{"formula": "Ba3Ni3Ga8", "sg": "I-4m2", "xc": "ML-r²SCAN", "imaginary part of the interband dielectric function at 3 eV": 13.2}
{"formula": "Al7Te5Mo3Rh14", "sg": "P4/nmm", "xc": "ML-r²SCAN", "imaginary part of the interband dielectric function at 3 eV": 15.6}
{"formula": "Ca2SrN", "sg": "P4/nmm", "xc": "ML-r²SCAN+rVV10", "imaginary part of the interband dielectric function at 3 eV": 2.71}
{"formula": "CuAl2Te", "sg": "P2/m", "xc": "ML-r²SCAN", "imaginary part of the interband dielectric function at 3 eV": 15.2}
{"formula": "Sc6RuRh", "sg": "R-3", "xc": "ML-r²SCAN", "imaginary part of the interband dielectric function at 3 eV": 13.9}
{"formula": "Ba3Ag3In8", "sg": "Cm", "xc": "ML-r²SCAN", "imaginary part of the interband dielectric function at 3 eV": 12.5}
{"formula": "La6As3TeSe2", "sg": "P-6", "xc": "ML-r²SCAN+rVV10", "imaginary part of the interband dielectric function at 3 eV": 6.26}
{"formula": "La8Rh2Ir3", "sg": "C2/m", "xc": "ML-r²SCAN", "imaginary part of the interband dielectric function at 3 eV": 13.9}
{"formula": "Sr2Bi3Mg", "sg": "Cmmm", "xc": "ML-r²SCAN", "imaginary part of the interband dielectric function at 3 eV": 10.2}
{"formula": "InPd4Pt", "sg": "F-43m", "xc": "ML-r²SCAN", "imaginary part of the interband dielectric function at 3 eV": 10.4}
{"formula": "Y2NiIn", "sg": "Amm2", "xc": "ML-r²SCAN", "imaginary part of the interband dielectric function at 3 eV": 9.1}
{"formula": "AsMgRh4", "sg": "F-43m", "xc": "ML-r²SCAN", "imaginary part of the interband dielectric function at 3 eV": 12.3}